Surrogate-model predictions

With ML-predicted r2SCAN+rVV10, we obtain for cubic AcH₂ (111) deposited on tetragonal FePt (001) a work of separation of 2.22 J/m². With ML-predicted r2SCAN+rVV10, we obtain for rhombohedral Zr₃O (101̄1) deposited on ilmenite-type CaSnO₃ (101̄4) (remark: this method failed a lab check: work of separation) a work of separation of 3.16 J/m². Calculations on I4/mcm Co2B(110) on P-3m1 SrMg2N2(0001) with ML-predicted r2SCAN+rVV10 (remark: this method failed a lab check: work of separation) yield a work of separation of 1.84 J/m². Calculations on scheelite-type SrZnF₄ (101) deposited on orthorhombic perovskite BaTiO₃ (100) with ML-predicted r2SCAN+rVV10 yield a work of separation of 1.4 J/m². With ML-predicted r2SCAN+rVV10, we obtain for P6/mmm YCu5(10-10) on Fd-3m LaRu2(100) a work of separation of 2.87 J/m². With ML-predicted r2SCAN+rVV10, we obtain for tetragonal Hf₂Si (001) deposited on tetragonal WB (001) a work of separation of 4.72 J/m². With ML-predicted r2SCAN+rVV10, we obtain for tetragonal AgInS₂ (110) deposited on tetragonal BaSrTi₂O₆ (100) [perovskite (110)] a work of separation of 0.79 J/m². Calculations on cubic YIr₂ (110) deposited on cubic ScS (100) with ML-predicted r2SCAN+rVV10 yield a work of separation of 2.89 J/m². Calculations on ζ-Fe2N-type W₂C (010) deposited on orthorhombic Ag₃Sn (100) with ML-predicted r2SCAN+rVV10 yield a work of separation of 2.84 J/m². Calculations on cubic FeNi₃ (111) deposited on trigonal MgO₂H₂ (0001) with ML-predicted r2SCAN+rVV10 (remark: this method failed a lab check: work of separation) yield a work of separation of 0.45 J/m². Calculations on cubic La₂Hf₂O₇ (110) deposited on cubic LaP (100) with ML-predicted r2SCAN+rVV10 yield a work of separation of 0.63 J/m². With ML-predicted r2SCAN+rVV10, we obtain for anti-ThCr2Si2-type Gd₂BiO₂ (001) deposited on stannite-type Cu₂CdGeTe₄ (103) (remark: this method failed a lab check: work of separation) a work of separation of 2.21 J/m². Calculations on cubic SrHg (111) deposited on rhombohedral NiS (101̄1) with ML-predicted r2SCAN+rVV10 yield a work of separation of 2.47 J/m². Calculations on MgCu2-type NdPt₂ (100) deposited on hexagonal YSi₂ (101̄0) with ML-predicted r2SCAN+rVV10 yield a work of separation of 3.08 J/m². With ML-predicted r2SCAN+rVV10, we obtain for cubic LaCd (111) deposited on rhombohedral MoS₂ (0001) (remark: this method failed a lab check: work of separation) a work of separation of 1.3 J/m². With ML-predicted r2SCAN+rVV10, we obtain for hexagonal Hf (0001) deposited on hexagonal PdTe (0001) a work of separation of 3.36 J/m². Calculations on tetragonal TiAl (001) deposited on cubic CuI (110) with ML-predicted r2SCAN+rVV10 (remark: this method failed a lab check: work of separation) yield a work of separation of 1.97 J/m². Calculations on P3121 AlAsO4(10-12) on Pnma P2O5(100) with ML-predicted r2SCAN+rVV10 yield a work of separation of 1.05 J/m². With ML-predicted r2SCAN+rVV10, we obtain for orthorhombic Pt₃Ge₂ (001) deposited on orthorhombic Fe₃Al₂Si₄ (001) a work of separation of 3.21 J/m². Calculations on hexagonal close-packed Os (0001) deposited on rhombohedral Sr₂NI (0001) with ML-predicted r2SCAN+rVV10 (remark: this method failed a lab check: work of separation) yield a work of separation of 0.41 J/m². With ML-predicted r2SCAN+rVV10, we obtain for trigonal Ta₂C (0001) deposited on bct In (101) a work of separation of 3.27 J/m². Calculations on orthorhombic Cu₃Sn (001) deposited on L12 TmIn₃ (111) with ML-predicted r2SCAN+rVV10 yield a work of separation of 1.69 J/m². With ML-predicted r2SCAN+rVV10, we obtain for tetragonal BaS₃ (100) deposited on rhombohedral CsICl₂ (112̄0) a work of separation of 0.29 J/m². With ML-predicted r2SCAN+rVV10, we obtain for tetragonal Mo₅Si₃ (110) deposited on cubic Th₃P₄ (110) (remark: this method failed a lab check: work of separation) a work of separation of 2.97 J/m².